However they are worded, all statements below give machine-learned estimates of the named method's results, not calculations or measurements. Some random noise has been added.

Here the best-site segregation energy (interface minus semiconductor interior) for interstitial B at the interface between Er5Si3 and Si(111) (remark: an idealized interface) is given by estimated r2SCAN as -3.9 eV.
Our estimated r2SCAN estimate of the minimum segregation energy (interface minus semiconductor interior, at the most favourable site) for the amorphous Ho2Si2O7/Si(001) interface with one Hf atom in an interstitial position (remark: an idealized interface; a learned potential made the glass) is -1.7 eV.
Within estimated r2SCAN, the bulk-to-interface transfer energy (dopant energy at the best interface site minus that in the semiconductor) for the TaNi2/SiGe(001) interface with interstitial Ti (remark: an idealized interface) comes to -2.16 eV.
Note on an extra Hf atom between lattice sites sitting between the PtGe film and the Si(001) surface (remark: an idealized interface): segregation energy (negative when the best interface site is more stable than a site inside the semiconductor) with estimated r2SCAN is about -2.9 eV.
With estimated r2SCAN, the minimum segregation energy (interface minus semiconductor interior, at the most favourable site) for the Zn interstitial at the interface between PdSi and Ge(001) (remark: an idealized interface) is -2.38 eV.
Estimated segregation energy (energy change on moving the dopant from inside the semiconductor to its most stable interface site) for an interstitial Ta atom in the interfacial region of GdSi2/Si(001) (remark: an idealized interface) (estimated r2SCAN): -2.6 eV.
When P on the Si sublattice at the interface between Ni and Si(001) (remark: an idealized interface) is treated with estimated r2SCAN, the bulk-to-interface segregation energy is about -0.75 eV.
For a single Al interstitial at the Sb (arsenic type)/Si(001) interface (remark: an idealized interface), the estimated r2SCAN dopant segregation energy is -2.5 eV.
The segregation energy (best interface site versus semiconductor bulk, negative values favour pile-up) that estimated r2SCAN assigns to the Cu interstitial where Ag3Sn meets Si(001) (remark: an idealized interface) is -1.3 eV.
This section concerns a single H interstitial at an interface site in the NbGe2/Si(110) stack (remark: an idealized interface), whose bulk-to-interface transfer energy (dopant energy at the best interface site minus that in the semiconductor) in estimated r2SCAN is about -1.15 eV.
